| compound | space group | system | method | median mean free path of heat-carrying phonons [nm] |
|---|---|---|---|---|
| KRbCdGeSe4 | I-4 | at 300 K | ML-r2SCAN+rVV10 | 11.2 |
| KScMo12S26 | R3m | at 300 K | ML-r²SCAN | 40 |
| Cd4Ta2O9 | P-3c1 | at 300 K | ML-r²SCAN | 33.9 |
| Sc2VCrO6 | R3 | at 300 K | ML-r2SCAN+U | 47 |
| Zn3Ag2Sb3O9F6 | P-1 | at 300 K | ML-r²SCAN | 13.5 |
| Ba4Al6O13 | I-43m | at 300 K | ML-r²SCAN | 3.26 |
| MnSb2TiO6 | R3 | at 300 K | ML-r2SCAN+U | 24.3 |
| Y5MgGa6Bi3O22 | P-1 | at 300 K | ML-r²SCAN | 45 |
| ThVO4 | P2/c | at 300 K | ML-r2SCAN+U | 36 |
| LaZnNO | Cm | at 300 K | ML-r²SCAN | 34.4 |
| ZnPO3F | P21/m | at 300 K | ML-r²SCAN | 9.4 |
| YCuMgS3 | P2_1/m | at 300 K | ML-r²SCAN | 24.2 |
| AlGeAs | P3m1 | at 300 K | ML-r²SCAN | 261 |
| Ca3In2Sb4 | Pnnm | at 300 K | ML-r2SCAN+rVV10 | 21.1 |
| LiCa3RuO6 | C2 | at 300 K | ML-r²SCAN | 19.3 |
| Na3BeZn2P3 | P-1 | at 300 K | ML-r²SCAN | 20.1 |
| CeZr3O8 | P1 | at 300 K | ML-r²SCAN | 20.6 |
| TmSb4H2O8F | P2_1/m | at 300 K | ML-r2SCAN+rVV10 | 13.1 |
| Cu2ScAlSe4 | I-42m | at 300 K | ML-r²SCAN | 48 |
| Pb6SeS5 | C2/m | at 300 K | ML-r²SCAN | 7.9 |
| CaY6Mg3O13 | Pm-3m | at 300 K | ML-r²SCAN | 59 |
| Ba2Sc2ZnS2O12 | R-3 | at 300 K | ML-r²SCAN | 21.6 |
| double perovskite Ba2ErRuO6 | - | at 300 K | ML-r²SCAN | 20.8 |
| ZnVO3Br | P2_1/m | at 300 K | ML-r²SCAN | 2.59 |
| Fe4PtWO11 | C2/c | at 300 K | ML-r²SCAN | 50 |
| TlFe2Se3 | Cmcm | at 300 K | ML-r2SCAN+rVV10 | 2.56 |
| LaTiO3 | Pnma | at 300 K | ML-r2SCAN+U | 35.8 |
| Ga3BO6 | P-1 | at 300 K | ML-r²SCAN | 57 |
| monoclinic SrAl2O4 | - | at 300 K | ML-r²SCAN | 28.0 |
| MgCdHg2Se4 | I-42m | at 300 K | ML-r2SCAN+rVV10 | 4.7 |
| Cu3AcS3 | R-3 | at 300 K | ML-r²SCAN | 19.2 |
| Gd7BiO12 | I212121 | at 300 K | ML-r²SCAN | 63 |